Estimates from a network trained on simulations (not first-principles results).

At the ML-r2SCAN+rVV10 level, CuLaLiNaOSeS (Pmmn, no. 59) shows an estimated band gap of 1.97 eV.